These calculated values have been blurred a little, so none is exact.

Turning to nickel diffusing interstitially in rock-salt magnesia (q = 0), the approximate r2SCAN meta-GGA migration barrier (in all three dimensions) amounts to about 0.5 eV.
Question: For hydrogen diffusing interstitially in zinc-blende ZnS (q = +1), what is the migration barrier (in all three dimensions) in approximate r2SCAN meta-GGA? Answer: about 0.78 eV.
The predicted lowest energy found relative to the nearest pair (charge -2, 3.84 Å apart) for the N_O–Y_Hf complex in baddeleyite-type hafnium dioxide, using approximate r2SCAN meta-GGA, is -0.5 eV.
For F on O's site next to N on O's site in bixbyite In2O3 (Ia-3), the approximate PBE0 transition level above valence band (+1/0) is about 2.31 eV.
For a system consisting of MoSeS on PtSTe, the approximate r2SCAN+rVV10 with HSE06 band edges electron barrier from the lower sheet into the upper is -0.67 eV.
For reference, the approximate HSE06 hybrid DFT binding energy (positive if they attract) (between neutral defects) for the Ga_Zn–Mg_Zn complex in zincite (zinc(II) oxide) is about 0.0 eV.
Within approximate r2SCAN+rVV10, the work of separation for P-62m SrP (10-10) deposited on Immm LiC (101) comes to 0.8 J/m².
Result for the silicon–vacancy pair moving on the nickel sublattice in fcc nickel, approximate r2SCAN meta-GGA level, solute-vacancy binding energy (positive if they attract): about 0.07 eV.
[approximate r2SCAN meta-GGA] The free energy of segregation to grain boundaries for manganese in aluminum at 900 K is -0.1 eV.
For the sulfur–vacancy pair moving on the oxygen sublattice in garnet Y3Al5O12 (q = 0) (remark: At the highest saddle the closed shell isn't the lowest electronic state), the upper bound on the migration barrier (in all three dimensions) expected from approximate r2SCAN meta-GGA is 3.30 eV.
Density functional theory with approximate r2SCAN meta-GGA puts the valence band offset (Si0.5Ge0.5 less Ge) for the interface of Si0.5Ge0.5 on Ge(001) (remark: the alloy is an ordered stand-in) at -0.20 eV.
The entry for a Σ11(113) grain boundary in Rh with H in hole 1 records the approximate LDA (Quantum ESPRESSO, on a learned potential's structure, mesh ang: 32) segregation energy per defect as -0.20 eV.
Estimated transition level above valence band (0/-1) for the B_Si–C_N complex in beta-trisilicon tetranitride (P63/m, #176) (approximate HSE06 hybrid DFT): about 1.72 eV.
The approximate r2SCAN meta-GGA upper bound on the migration barrier (in all three dimensions) for phosphorus diffusing interstitially in monoclinic hafnium dioxide (q = +5) is 3.68 eV.
Within approximate HSE06 hybrid DFT, the transition level below conduction band (+1/0) for the Al_La–Al_La complex in hexagonal lanthanum(III) oxide (P-3m1, #164) comes to about 4.6 eV.
